Machine-learning estimates, not calculations

Pd(100) [Fm-3m] on a Mo3Te4(10-11) [R-3] substrate by ML-predicted r2SCAN+rVV10 → work of separation (WoS) 2.03 J m⁻²
P21/c TaON(11-1) on Fm-3m NaI(100) by ML-predicted r2SCAN+rVV10 → work of separation (WoS) 0.34 J m⁻²
MoO2(10-1) [P21/c] on a RbTbS2(10-14) [R-3m] substrate by ML-predicted r2SCAN+rVV10 (remark: this method failed a lab check: work of separation) → work of separation (WoS) 0.56 J m⁻²
Fe3Si(111) [Fm-3m] on a Sr4As2O(001) [I4/mmm] substrate by ML-predicted r2SCAN+rVV10 (remark: this method failed a lab check: work of separation) → work of separation (WoS) 1.66 J m⁻²
Ir(111) [Fm-3m] on a ZrTe3(001) [P21/m] substrate by ML-predicted r2SCAN+rVV10 → work of separation (WoS) 1.69 J m⁻²
LuIr2(100) [Fd-3m] on a BAs(110) [F-43m] substrate by ML-predicted r2SCAN+rVV10 (remark: this method failed a lab check: work of separation) → work of separation (WoS) 2.62 J m⁻²
Sr2TiO4(001) [I4/mmm] on a SnF4(001) [I4/mmm] substrate by ML-predicted r2SCAN+rVV10 → work of separation (WoS) 0.54 J m⁻²
TiAlN2(110) [P4/mmm] [rock salt (100)] on a PbTiO3(110) [Pm-3m] substrate by ML-predicted r2SCAN+rVV10 (remark: this method failed a lab check: work of separation) → work of separation (WoS) 1.57 J m⁻²
Zr3GeO8(101) [I-42m] on a K2SO4(001) [Pnma] substrate by ML-predicted r2SCAN+rVV10 → work of separation (WoS) 0.87 J m⁻²
interface between Ga(010) and MoSi2(101) (molybdenum disilicide type) by ML-predicted r2SCAN+rVV10 (remark: this method has passed no lab check, and failed one on pairs that react) → interfacial cleavage energy 2.34 J m⁻²
MgPd(110) [Pm-3m] on a SnO2(110) [P42/mnm] substrate by ML-predicted r2SCAN+rVV10 (remark: this method failed a lab check: work of separation) → work of separation (WoS) 1.95 J m⁻²
Ti3InN(110) [Pm-3m] on an AlF3(01-12) [R-3c] substrate by ML-predicted r2SCAN+rVV10 (remark: this method failed a lab check: work of separation) → work of separation (WoS) 1.19 J m⁻²
interface between Al(001) and CaO(110) (rock salt type) by ML-predicted r2SCAN+rVV10 (remark: this method failed a lab check: a work of adhesion's change between two substrates) → interfacial cleavage energy 1.82 J m⁻²
Ir(111) [Fm-3m] on a ScSe(100) [Fm-3m] substrate by ML-predicted r2SCAN+rVV10 → work of separation (WoS) 2.93 J m⁻²
Mg(10-10) [P63/mmc] on a HfO2(111) [P21/c] substrate by ML-predicted r2SCAN+rVV10 (remark: this method failed a lab check: work of separation) → work of separation (WoS) 0.82 J m⁻²
I-42m Cu2CdGeTe4(110) on Fm-3m BaS(100) by ML-predicted r2SCAN+rVV10 → work of separation (WoS) 0.52 J m⁻²
FeRh(110) [Pm-3m] on a TiAl3(001) [I4/mmm] substrate by ML-predicted r2SCAN+rVV10 → work of separation (WoS) 3.69 J m⁻²
ZrRh3(100) [Pm-3m] on a W(111) [Im-3m] substrate by ML-predicted r2SCAN+rVV10 → work of separation (WoS) 5.24 J m⁻²
Cu2CdSiTe4(001) [I-42m] on a SnO(001) [P4/nmm] substrate by ML-predicted r2SCAN+rVV10 → work of separation (WoS) 0.4 J m⁻²
In(001) [I4/mmm] on a GaN(111)A [F-43m] substrate by ML-predicted r2SCAN+rVV10 (remark: this method failed a lab check: work of separation) → work of separation (WoS) 2.18 J m⁻²
CuZn(110) on MgWO4(−111) (wolframite structure) by ML-predicted r2SCAN+rVV10 (remark: this method failed a lab check: a work of adhesion's change between two substrates) → interfacial cleavage energy 0.74 J m⁻²
Pb(100) [Fm-3m] on a TaN(10-10) [P-62m] substrate by ML-predicted r2SCAN+rVV10 → work of separation (WoS) 2.05 J m⁻²
Cr3C(010) [Pnma] on a NiGe(001) [Pnma] substrate by ML-predicted r2SCAN+rVV10 → work of separation (WoS) 4.22 J m⁻²
HfN(100) [Fm-3m] on a Cs(110) [Im-3m] substrate by ML-predicted r2SCAN+rVV10 → work of separation (WoS) 0.33 J m⁻²
TaMoN(001) [P4/nmm] on a LaSn3(100) [Pm-3m] substrate by ML-predicted r2SCAN+rVV10 → work of separation (WoS) 1.44 J m⁻²
YSi2(10-10) [P6/mmm] on a Hf(0001) [P63/mmc] substrate by ML-predicted r2SCAN+rVV10 → work of separation (WoS) 3.71 J m⁻²
LaCuO2(01-12) [R-3m] on a TiPtGe(110) [F-43m] substrate by ML-predicted r2SCAN+rVV10 → work of separation (WoS) 1.67 J m⁻²
I4/m Zr5Te4(100) on P21/c MoO2(100) by ML-predicted r2SCAN+rVV10 → work of separation (WoS) 0.87 J m⁻²
BaMoO3(110) [Pm-3m] on a Ba2CaWO6(110) [I4/m] substrate by ML-predicted r2SCAN+rVV10 (remark: this method failed a lab check: work of separation) → work of separation (WoS) 0.97 J m⁻²
WB(112) [I41/amd] on a Ca4As2O(001) [I4/mmm] substrate by ML-predicted r2SCAN+rVV10 (remark: this method failed a lab check: work of separation) → work of separation (WoS) 1.63 J m⁻²
MoO2(100) [P42/mnm] on a PtSb(10-10) [P63/mmc] substrate by ML-predicted r2SCAN+rVV10 → work of separation (WoS) 0.44 J m⁻²
interface between Be(0001) and W-terminated WC(0001) (tungsten carbide type) by ML-predicted r2SCAN+rVV10 (remark: this method has passed no lab check, and failed one on pairs that react) → interfacial cleavage energy 4.58 J m⁻²